Estimates, from a fitted model

Columns: ML-estimated shear modulus [GPa]; ML-estimated volume per atom V₀ [Å³/atom]; ML-estimated Debye temperature Θ_D [K]; ML-estimated thermal conductivity [W m⁻¹ K⁻¹]; ML-estimated formation enthalpy [eV/atom]
H2Mg2O5Si (Imm2): 42 10.04 590 5.8 -2.58
TaAu4Pb2: 21 20.0 124 10 -0.03
Ti3Si0.84Sn0.16C2 (P63/mmc): 140 12.20 754 35 -0.89
Na3RhF6: 23 12.78 364 1.9 -2.55
MgCr2As: 49 15.26 366 5.5 -0.30
Cu0.95Ni0.05: 51 11.70 351 240 0.00
Cu3MnNb3V3Zr3: 49 16.31 297 11 -0.09
As6Ba4MgSnTi: 25 29.6 229 0.9 -1.05
FPtSc: 57 14.89 316 20 -2.41
Al3As2P3Sn3: 34 23.4 308 3.9 -0.38
AgLiSe2 (I-42d): 11 22.0 181 1.0 -0.55
CdNi2Sb2Ti (F-43m): 47 18.45 299 3.0 -0.47
ClCuH6O2: 10 10.15 297 1.4 -0.78
ErVW: 42 19.26 222 12 0.04
As4Ga2Sr3: 28 26.7 259 1.5 -0.97